# Values estimated by a neural network for materials that may not exist (not calculations)

With ML-r2SCAN+rVV10, we obtain for amorphous Te51Bi32As10Hf7 oxide (remark: a learned potential made the glass) a Young's modulus of 45.9 GPa.
With ML-HSE06+SOC, we obtain for ZnO/Al0.5625Ga0.4375N on AlN(0001) (remark: this method failed a lab check) an electron barrier from the first layer into the second of 1.14 eV.
With ML-r²SCAN, we obtain for magnesium titanium molybdenum nitride (Mg4Ti2Mo8N13) (space group P-31m, no. 162) an estimated band gap of 0.00 eV.
With ML-r2SCAN+U, we obtain for La2Ga2CoMo4O13 (space group P1, no. 1) a hole mass of 8.5 m_e.
Calculations on SrPdGa intermetallic (space group Imma, no. 74) with ML-r²SCAN yield a plasma frequency of 4.66 eV.
Calculations on the Au2Bi–6H-SiC (000-1) interface with ML-r2SCAN with HSE06 band edges (remark: this method failed a lab check) yield an electron barrier of 1.11 eV.
With ML-r²SCAN, we obtain for the (10-10) dinickel germanide surface (space group P-62m, no. 189) a surface energy of 1.72 J/m².
With ML-r²SCAN, we obtain for SrWAl3 intermetallic (space group I4mm, no. 107) a plasma frequency of 3.72 eV.
With ML-r2SCAN+rVV10, we obtain for tetragonal Ba2SnO4 (001) on cubic CaPtO3 (100) (remark: this method failed a lab check) a work of separation of 1.61 J/m².
Calculations on a (310) slab of barium platinum bromide (BaPtBr4) (space group I4/mcm, no. 140) with ML-r²SCAN yield a surface energy of 0.20 J/m².
With ML-r2SCAN+rVV10, we obtain for Sc2GeI2 (space group R-3m, no. 166) an estimated band gap of 0.12 eV.
With ML-r2SCAN+rVV10, we obtain for a-B0.65Zr0.19Al0.16O1.12N0.32 (remark: a learned potential made the glass) a Young's modulus of 85 GPa.